Estimated by a model fitted to DFT

AuSn(10-10) [P6₃/mmc]/BN(0001) [P6₃/mmc] junction by surrogate r²SCAN+rVV10 (remark: this method failed a lab check: work of separation) => work of separation 0.3 J/m²
Mg(0001) on Li2CO3(001) (zabuyelite structure) by surrogate r²SCAN+rVV10 (remark: this method failed a lab check: a work of adhesion's change between two substrates) => work of separation 0.3 J/m²
W(110)/FeB-type HfSi(111) by surrogate r²SCAN+rVV10 (remark: this method has passed no lab check, and failed one on pairs that react) => work of separation 4.43 J/m²
Pt(001)/fluorite-type SrF₂(110) by surrogate r²SCAN+rVV10 (remark: this method failed a lab check: a work of adhesion's change between two substrates) => work of separation 0.61 J/m²
Pd(100) [Fm-3m]/InGa₃N₄(010) [Cm] [wurtzite (11-20)] junction by surrogate r²SCAN+rVV10 (remark: this method failed a lab check: work of separation) => work of separation 2.57 J/m²
Zr₃Te(100) [I-4]/MgBe₂N₂(10-11) [P-3m1] junction by surrogate r²SCAN+rVV10 (remark: this method failed a lab check: work of separation) => work of separation 1.16 J/m²
MoN(11-20) [P6₃mc]/AlGaN₂(100) [Pmc2₁] [wurtzite (11-20)] junction by surrogate r²SCAN+rVV10 (remark: this method failed a lab check: work of separation) => work of separation 3.17 J/m²
ZrSi₂(001) [Cmcm]/TaB₂(10-11) [P6/mmm] junction by surrogate r²SCAN+rVV10 => work of separation 2.57 J/m²
TaO₂(100) [P4₂/mnm]/PtIn₂(111) [Fm-3m] junction by surrogate r²SCAN+rVV10 => work of separation 0.49 J/m²
Ta₂Ni(211) [I4/mcm]/CaMoO₄(112) [I4₁/a] junction by surrogate r²SCAN+rVV10 (remark: this method failed a lab check: work of separation) => work of separation 2.1 J/m²
YbIn(111) [Pm-3m]/LaRh₂(111) [Fd-3m] junction by surrogate r²SCAN+rVV10 => work of separation 2.63 J/m²
CuTe(001) [Pmmn]/PdCoO₂(0001) [R-3m] junction by surrogate r²SCAN+rVV10 => work of separation 2.35 J/m²